Surrogate-model predictions

Formula & Functional & Remark & Result \\
\hline
P63/mcm Hf5Si3(10-10) on P-3m1 Co2AlSi2(11-20) & ML-estimated r2SCAN+rVV10 & - & interface separation energy 3.8 J/m² \\
La(111)/NbSi$_{2}$(0001) (C40 type) stack & ML-estimated r2SCAN+rVV10 & this method has passed no lab check, and failed one on pairs that react & work of interfacial separation per unit area 2.9 J/m² \\
Ca(001)/AlF$_{3}$(11$\bar{2}$0) (rhombohedral trifluoride type) stack & ML-estimated r2SCAN+rVV10 & this method failed a lab check: a work of adhesion's change between two substrates & work of interfacial separation per unit area 0.7 J/m² \\
ThTe(110) [Pm$\bar{3}$m]/CaZn$_{2}$P$_{2}$(0001) [P$\bar{3}$m1] interface & ML-estimated r2SCAN+rVV10 & this method failed a lab check: work of separation & interface separation energy 1.1 J/m² \\
Tm(0001) [P6$_{3}$/mmc]/LaSe(100) [Fm$\bar{3}$m] interface & ML-estimated r2SCAN+rVV10 & - & interface separation energy 1.5 J/m² \\
Im-3m Li(110) on P63/mmc RhTe(10-11) & ML-estimated r2SCAN+rVV10 & - & interface separation energy 1.9 J/m² \\
Rh(001)/TaB(111) (CrB type) stack & ML-estimated r2SCAN+rVV10 & this method has passed no lab check, and failed one on pairs that react & work of interfacial separation per unit area 5.8 J/m² \\
MgSe$_{2}$(100) [Pa$\bar{3}$]/BaHI(001) [P4/nmm] interface & ML-estimated r2SCAN+rVV10 & - & interface separation energy 0.5 J/m² \\
Fe$_{2}$B(001) [I4/mcm]/FeRh(111) [Pm$\bar{3}$m] interface & ML-estimated r2SCAN+rVV10 & - & interface separation energy 4.6 J/m² \\
NaHoS$_{2}$(0001) [R$\bar{3}$m]/La$_{4}$O$_{4}$Se$_{3}$(100) [Amm2] interface & ML-estimated r2SCAN+rVV10 & - & interface separation energy 0.7 J/m² \\
Fm-3m Fe3Si(111) on Pmmn Ag3Sn(100) & ML-estimated r2SCAN+rVV10 & - & interface separation energy 2.4 J/m² \\
Be$_{2}$C(111) [Fm$\bar{3}$m]/Ba$_{3}$Nb$_{2}$O$_{8}$(0001) [R$\bar{3}$m] interface & ML-estimated r2SCAN+rVV10 & - & interface separation energy 0.6 J/m² \\